Surrogate-model predictions

Task: estimate the ML-predicted r²SCAN+rVV10 result for CuAu (001) deposited on PtSn (10-11).
Answer: work of separation 3.13 J m-2

Q: What does ML-predicted r²SCAN+rVV10 give for calcium (100) deposited on copper (100)?
A: The work of separation is 1.96 J m-2.

Task: estimate the ML-predicted r²SCAN+rVV10 result for Fd-3m MgAl2O4(100) on P4/nmm LaCuOS(001).
Answer: work of separation 1.81 J m-2

Q: What does ML-predicted r²SCAN+rVV10 give for tantalum (110) on Co2Si-structured dinickel silicide (210) (remark: this method has passed no lab check, and failed one on pairs that react)?
A: The work of separation is 4.76 J m-2.

Q: What does ML-predicted r²SCAN+rVV10 give for samarium (0001) deposited on titanium dioxide (101) (I4_1/amd) (remark: this method failed a lab check: work of separation)?
A: The work of separation is 2.48 J m-2.

Task: estimate the ML-predicted r²SCAN+rVV10 result for Pd2B (010) deposited on Ni3Ge (100).
Answer: work of separation 4.16 J m-2

Task: estimate the ML-predicted r²SCAN+rVV10 result for SrGd2O4 (001) deposited on calcium fluoride (111).
Answer: work of separation 0.67 J m-2

Task: estimate the ML-predicted r²SCAN+rVV10 result for nickel monoaluminide (111) deposited on Pd3Te2 (021).
Answer: work of separation 2.93 J m-2

Q: What does ML-predicted r²SCAN+rVV10 give for copper disulfide (110) deposited on cobalt monoboride (210)?
A: The work of separation is 1.86 J m-2.

Task: estimate the ML-predicted r²SCAN+rVV10 result for cesium (100) deposited on LiGa (100).
Answer: work of separation 0.54 J m-2

Task: estimate the ML-predicted r²SCAN+rVV10 result for magnesium ditelluride (100) deposited on Ba4As2O (001).
Answer: work of separation 1.53 J m-2

Q: What does ML-predicted r²SCAN+rVV10 give for Sr2Nb5O9 (001) deposited on strontium oxide (100) (remark: this method failed a lab check: work of separation)?
A: The work of separation is 1.05 J m-2.

Task: estimate the ML-predicted r²SCAN+rVV10 result for Ti3AlN (110) deposited on cuprous ferrite (01-12) (remark: this method failed a lab check: work of separation).
Answer: work of separation 3.02 J m-2

Q: What does ML-predicted r²SCAN+rVV10 give for Ti3B4 (001) deposited on copper zinc silicon sulfide (110) (remark: this method failed a lab check: work of separation)?
A: The work of separation is 1.75 J m-2.

Q: What does ML-predicted r²SCAN+rVV10 give for Pd2Ge (11-21) deposited on titanium dioxide (100) (P4_2/mnm) (remark: this method failed a lab check: work of separation)?
A: The work of separation is 0.74 J m-2.

Task: estimate the ML-predicted r²SCAN+rVV10 result for Fd-3m ZnGa2O4(111) on P-3m1 La2O2S(0001).
Answer: work of separation 1.63 J m-2

Q: What does ML-predicted r²SCAN+rVV10 give for YZn (110) deposited on lanthanum monotelluride (100)?
A: The work of separation is 1.24 J m-2.

Task: estimate the ML-predicted r²SCAN+rVV10 result for Si3Ge (112) [diamond structure (110)] deposited on TiNb3O6 (10-11).
Answer: work of separation 1.77 J m-2

Task: estimate the ML-predicted r²SCAN+rVV10 result for R-3m ScAlCO(10-11) on F-43m ZnSe(110).
Answer: work of separation 0.95 J m-2

Q: What does ML-predicted r²SCAN+rVV10 give for Fm-3m Co2FeAl(110) on P4/mmm MnPt(110)?
A: The work of separation is 4.01 J m-2.

Q: What does ML-predicted r²SCAN+rVV10 give for CoPt (101) deposited on palladium disulfide (001) (remark: this method failed a lab check: work of separation)?
A: The work of separation is 1.23 J m-2.

Q: What does ML-predicted r²SCAN+rVV10 give for zirconium tritelluride (001) deposited on hafnium dihydride (112)?
A: The work of separation is 1.36 J m-2.

Task: estimate the ML-predicted r²SCAN+rVV10 result for TmAu (110) deposited on HoHg (100).
Answer: work of separation 2.32 J m-2

Q: What does ML-predicted r²SCAN+rVV10 give for silver (110) deposited on molybdenum phosphide (0001)?
A: The work of separation is 2.85 J m-2.

Q: What does ML-predicted r²SCAN+rVV10 give for P-4m2 CdZnTe2(001) [zincblende (100)] on I4/mmm Ba2ZrO4(001)?
A: The work of separation is 0.55 J m-2.

Q: What does ML-predicted r²SCAN+rVV10 give for P42/nmc Nb4O5(100) on Fm-3m PbS(110) (remark: this method failed a lab check: work of separation)?
A: The work of separation is 1.89 J m-2.

Q: What does ML-predicted r²SCAN+rVV10 give for Pbam Bi2Al4O9(001) on R-3m NaHoS2(10-14)?
A: The work of separation is 0.59 J m-2.

Task: estimate the ML-predicted r²SCAN+rVV10 result for titanium disilicide (111) (Fddd) deposited on lead selenide (111) (remark: this method failed a lab check: work of separation).
Answer: work of separation 0.67 J m-2

Q: What does ML-predicted r²SCAN+rVV10 give for Mo3B2 (201) deposited on silver subfluoride (01-11)?
A: The work of separation is 2.43 J m-2.

Q: What does ML-predicted r²SCAN+rVV10 give for yttrium tetraboride (001) deposited on tribarium silicate (001) (remark: this method failed a lab check: work of separation)?
A: The work of separation is 2.22 J m-2.

Task: estimate the ML-predicted r²SCAN+rVV10 result for I4/mcm CoSn2(101) on P4/nmm ZrS(001).
Answer: work of separation 0.56 J m-2

Task: estimate the ML-predicted r²SCAN+rVV10 result for P63/mmc Hf(10-11) on C2/m NbAs2(001).
Answer: work of separation 3.94 J m-2